formula; symmetry; case; method; result
Ti2SbS; Pnma; (102) surface; ML-r2SCAN+rVV10; surface energy 1.29 J/m²
Zn in Au at 800 K; -; -; ML-DFT-r2SCAN; free energy of solute segregation to grain boundaries -0.19 eV